Surrogate-model predictions for real and hypothetical materials

Au2Cu2Ni [C2/m]
functional: ML-r2SCAN meta-GGA
RMS Fermi velocity: 6.8 ×10⁵ m/s

Mn3V4AgWAu [R3m]
functional: ML-r2SCAN meta-GGA
RMS Fermi velocity: 2.8 ×10⁵ m/s

CdMn6Se12Zn2 [Fd-3m]
functional: ML-r2SCAN meta-GGA
RMS Fermi velocity: 3.2 ×10⁵ m/s

PbPt12Sn2Sr15 [I4/mmm]
functional: ML-r2SCAN meta-GGA
RMS Fermi velocity: 4.0 ×10⁵ m/s

GaIn3Sn2 [Cmmm]
functional: ML-r2SCAN meta-GGA
RMS Fermi velocity: 13 ×10⁵ m/s

Ru4YZr [P3m1]
functional: ML-r2SCAN meta-GGA
RMS Fermi velocity: 2.7 ×10⁵ m/s

MnTa4W [P4/mmm]
functional: ML-r2SCAN meta-GGA
RMS Fermi velocity: 6.2 ×10⁵ m/s

LaCoB2 [P41]
functional: ML-r2SCAN meta-GGA
RMS Fermi velocity: 1.6 ×10⁵ m/s

Co4Ir5Sr2 [Fmmm]
functional: ML-r2SCAN meta-GGA
RMS Fermi velocity: 2.8 ×10⁵ m/s

AuCuPdRhSc8 [Pm]
functional: ML-r2SCAN meta-GGA
RMS Fermi velocity: 1.6 ×10⁵ m/s

OSc2Ti8 [C2/m]
functional: ML-r2SCAN meta-GGA
RMS Fermi velocity: 1.6 ×10⁵ m/s

AlCu4Ge2Y [R-3m]
functional: ML-r2SCAN meta-GGA
RMS Fermi velocity: 7.5 ×10⁵ m/s

CaLa3Ir8 [R3m]
functional: ML-r2SCAN meta-GGA
RMS Fermi velocity: 2.6 ×10⁵ m/s

Ta6TiWY4 [P1]
functional: ML-r2SCAN meta-GGA
RMS Fermi velocity: 2.1 ×10⁵ m/s

Sb2YZn [P4/nmm]
functional: ML-r2SCAN+rVV10
RMS Fermi velocity: 9 ×10⁵ m/s

Al5Ir2Mo3Si4Tm2 [I222]
functional: ML-r2SCAN meta-GGA
RMS Fermi velocity: 2.7 ×10⁵ m/s

yttrium monotelluride [Fm-3m]
functional: ML-r2SCAN+rVV10
RMS Fermi velocity: 8 ×10⁵ m/s

Ga4MgZr3 [Pmmm]
functional: ML-r2SCAN meta-GGA
RMS Fermi velocity: 5.1 ×10⁵ m/s

La2Si4Zr3 [P2_1/c]
functional: ML-r2SCAN meta-GGA
RMS Fermi velocity: 2.1 ×10⁵ m/s

B2Mg3Pt5 [P4/mbm]
functional: ML-r2SCAN meta-GGA
RMS Fermi velocity: 7.4 ×10⁵ m/s

GeNbSc [P4/nmm]
functional: ML-r2SCAN meta-GGA
RMS Fermi velocity: 4.3 ×10⁵ m/s

Ce3CuMnNi13 [Ama2]
functional: ML-r2SCAN meta-GGA
RMS Fermi velocity: 1.5 ×10⁵ m/s

In3Mg3Pt [P6_3/mmc]
functional: ML-r2SCAN meta-GGA
RMS Fermi velocity: 9 ×10⁵ m/s

AlCu14Sb [Amm2]
functional: ML-r2SCAN meta-GGA
RMS Fermi velocity: 7.0 ×10⁵ m/s